At the ML-r2SCAN meta-GGA level, a (1̄12)-oriented surface of SrMgPrSbO₆ [P1̄, triclinic] shows a surface formation energy of 1.44 J/m².

At the ML-r2SCAN meta-GGA level, the (10-12) surface of Ba12La8Cu5As4N6 [P3] shows a surface formation energy of 0.50 J/m².

According to ML-r2SCAN meta-GGA, a (100)-oriented surface of CuSnIrS₄ (copper tin iridium sulfide) [Imma, orthorhombic] has a surface formation energy of 0.69 J/m².

At the ML-r2SCAN+rVV10 level, a (011̄2)-oriented surface of LiTiTa₂N₄ (lithium titanium tantalum nitride) [P3̄m1, trigonal] shows a surface formation energy of 2.03 J/m².

According to ML-r2SCAN meta-GGA, a (0001)-oriented surface of CoHfN₂ (cobalt hafnium nitride) [P3m1, trigonal] has a surface formation energy of 1.52 J/m².

At the ML-r2SCAN+rVV10 level, a (102̄)-oriented surface of intermetallic AcIr₂Al₅ [P1̄, triclinic] shows a surface formation energy of 1.51 J/m².

At the ML-r2SCAN meta-GGA level, the (102) surface of Cs2RuO4 [Pnma] shows a surface formation energy of 0.22 J/m².

According to ML-r2SCAN meta-GGA, the (21-31) surface of Mg13Ni3 [R-3c] has a surface formation energy of 0.93 J/m².

At the ML-r2SCAN meta-GGA level, the (101) surface of ScHf2Pt9 [P4/mmm] shows a surface formation energy of 2.39 J/m².

According to ML-GGA-PBEsol, a (131)-oriented surface of TiCo₁₀H₈ (titanium cobalt hydride) [Cmcm, orthorhombic] has a surface formation energy of 1.96 J/m².

At the ML-r2SCAN meta-GGA level, a (101)-oriented surface of intermetallic PtRh₁₄ [P4₂/mnm, tetragonal] shows a surface formation energy of 2.44 J/m².

According to ML-r2SCAN+rVV10, a (130)-oriented surface of K₂ZnSe₂ (potassium zinc selenide) [Ibam, orthorhombic] has a surface formation energy of 0.35 J/m².